{"compound": "La2 Sc1 Se6 Y1", "space_group": "P3", "system": "for T = 300 K", "method": "ML-r2SCAN+rVV10", "lattice thermal conductivity without isotope scattering [W m⁻¹ K⁻¹]": 1.21}
{"compound": "MgWBO4", "space_group": "Pnma", "system": "at 300 K", "method": "ML-r2SCAN+U", "lattice thermal conductivity without isotope scattering [W m⁻¹ K⁻¹]": 13.8}
{"compound": "N2 Ni1 Si1", "space_group": "P6_3/mmc", "system": "for T = 300 K", "method": "ML-DFT (r2SCAN)", "lattice thermal conductivity without isotope scattering [W m⁻¹ K⁻¹]": 47}
{"compound": "Tl2Mg3Te4", "space_group": "Pnma", "method": "ML-r2SCAN+rVV10", "isotope-pure κph at T = 300 K, averaged over directions (BTE, r2SCAN) [W m⁻¹ K⁻¹]": 0.34}